Machine-learning estimates, not calculations

According to surrogate r2SCAN+rVV10, the δ-Ni2Si(001)/tetragonal RbAlF4(100) interface (remark: this method failed a lab check: work of separation) has an interface separation energy of 0.48 J/m^2. According to surrogate r2SCAN+rVV10, F-43m ScPtSb(110) on P4/nmm CaHBr(001) has an interface separation energy of 0.35 J/m^2. At the surrogate r2SCAN+rVV10 level, the orthorhombic PtF4(100)/β-K2SO4(100) interface shows an interface separation energy of 1.05 J/m^2. According to surrogate r2SCAN+rVV10, the rhombohedral AlF3(10-14)/orthorhombic BiInO3(010) interface has an interface separation energy of 1.11 J/m^2. At the surrogate r2SCAN+rVV10 level, the hexagonal BeO(11-20)/cubic BP(100) interface shows an interface separation energy of 1.47 J/m^2. According to surrogate r2SCAN+rVV10, the cubic Ir3Ge7(100)/antiperovskite Ti3InN(100) interface has an interface separation energy of 3.12 J/m^2. According to surrogate r2SCAN+rVV10, Sc(0001)/Al-ended LiAlO2(101) (remark: this method failed a lab check: a work of adhesion's change between two substrates) has a work of interfacial separation per unit area of 2.55 J/m^2. According to surrogate r2SCAN+rVV10, the hexagonal Sr(0001)/cubic VN(100) interface has an interface separation energy of 1.31 J/m^2.